Estimates for ideal, clean interfaces

[surrogate r2SCAN+rVV10] Pmmn TaNi3(010) on Pm-3m TmTl(110): work of separation W_sep = 3.5 J/m²
[surrogate r2SCAN+rVV10] Fd-3m LuRh2(100) on Cmcm MgTi2O5(110) (remark: this method failed a lab check: work of separation): work of separation W_sep = 2.21 J/m²
[surrogate r2SCAN+rVV10] TmTl(111)/copper(100): work of separation W_sep = 2.41 J/m²
[surrogate r2SCAN+rVV10] sodium lutetium sulfide (10-14)/silicon diselenide (010): work of separation W_sep = 0.24 J/m²
[surrogate r2SCAN+rVV10] Fm-3m Ag(110) on P-3m1 Zr5Te6(10-11): work of separation W_sep = 1.14 J/m²
[surrogate r2SCAN+rVV10] Pm-3m ZrRu(110) on I4/mmm Ca4As2O(101) (remark: this method failed a lab check: work of separation): work of separation W_sep = 1.71 J/m²
[surrogate r2SCAN+rVV10] Fm-3m Pd(100) on I-42m Cu2ZnGeSe4(101) (remark: this method failed a lab check: work of separation): work of separation W_sep = 2.46 J/m²
[surrogate r2SCAN+rVV10] iron diphosphide (010)/MgO2H2(0001): work of separation W_sep = 0.29 J/m²
[surrogate r2SCAN+rVV10] TiGa3(101)/aluminum titanate (010) (remark: this method failed a lab check: work of separation): work of separation W_sep = 1.23 J/m²
[surrogate r2SCAN+rVV10] Ti5Se4(110)/aluminum(100): work of separation W_sep = 1.16 J/m²
[surrogate r2SCAN+rVV10] dimolybdenum carbide (101)/Pt3Te4(0001): work of separation W_sep = 2.12 J/m²
[surrogate r2SCAN+rVV10] ditellurium pentoxide (001)/MgPdF6(01-12): work of separation W_sep = 1.05 J/m²